{"compound": "Rb2CN2", "space_group": "Immm", "method": "ML-r2SCAN+rVV10", "bulk modulus K [GPa]": 29.6}
{"compound": "monoclinic FrNaHgF6", "space_group": "P21, monoclinic", "method": "ML-DFT (r2SCAN)", "conduction-band effective mass [mₑ]": 21.0}
{"compound": "interface between La3Cd and a-Al2O3", "method": "ML-DFT (r2SCAN)", "remark": "a learned potential made the glass; this method failed a lab check", "effective work function [eV]": 3.40}
{"compound": "P4132 Nb3Al2C(110) on I-42d CaGeN2(001), fit 2", "method": "ML-r2SCAN+rVV10 with HSE06 band edges", "remark": "this method failed a lab check", "φBn [eV]": 1.88}